Estimates, from a fitted model

# ML-estimated static dielectric constant; ML-estimated thermal conductivity [W/(m K)]; ML-estimated bulk modulus K [GPa]
MnRhF5 = 6.4 2.38 51
Tb2HBr7 = 7.8 0.64 19
Gd2MgSnO6 = 17 3.59 160
Ca2Mn3Sb2S2 = 16 2.21 45
Sc2FeSn3Te6Se22 = 28 0.69 30
SrZr(GeSe3)3 = 14 0.56 31
AlBAs2H5NO9 = 5.9 1.51 33
DyTiTaO5.4S0.6 = 35 2.05 150